formula  theory  remark  mean bond length ⟨d⟩ [Å]
amorphous La49Si45Al6 oxide  ML-r2SCAN+rVV10  a learned potential made the glass  2.20
amorphous Fe64Co17P17B2  ML-r2SCAN  a learned potential made the glass  2.54
melt-quenched amorphous SnGaInOx (Sn:Ga:In = 59:21:20)  ML-r2SCAN+rVV10  a learned potential made the glass  2.06
melt-quenched amorphous Nb0.6Ti0.4O2.3  ML-r2SCAN+rVV10  a learned potential made the glass  1.95
melt-quenched amorphous Si5C2H3 (ρ = 2.307 g/cm³)  ML-r2SCAN+rVV10  a learned potential made the glass  2.10
melt-quenched amorphous Sn0.44Mg0.3Ge0.18W0.08O1.78  ML-r2SCAN+rVV10  a learned potential made the glass  2.00
amorphous Mg70Ti20Al10 oxide  ML-r2SCAN+rVV10  a learned potential made the glass  2.00
amorphous Sr46Zr27Nb15Si12 oxide  ML-r2SCAN+rVV10  a learned potential made the glass  2.30
melt-quenched amorphous Si0.62Al0.22Zr0.13B0.03O1.88  ML-r2SCAN+rVV10  a learned potential made the glass  1.72
a-Fe0.37Co0.36Mg0.21Ta0.06  ML-r2SCAN  a learned potential made the glass  2.68
melt-quenched amorphous Nb0.44Y0.32Al0.2La0.04O1.94  ML-r2SCAN+rVV10  a learned potential made the glass  2.10
melt-quenched amorphous Se0.51S0.3Ag0.19  ML-r2SCAN+rVV10  a learned potential made the glass  2.49
amorphous Si54Hf46 oxynitride with 50% N  ML-r2SCAN+rVV10  a learned potential made the glass  1.94
a-Ga0.69C0.31 (ρ = 2.266 g/cm³)  ML-r2SCAN+rVV10  a learned potential made the glass  2.18
amorphous Mg55Al29Si16 oxide  ML-r2SCAN+rVV10  a learned potential made the glass  1.90
amorphous Fe49Ir27B17Ti7  ML-r2SCAN  a learned potential made the glass  2.57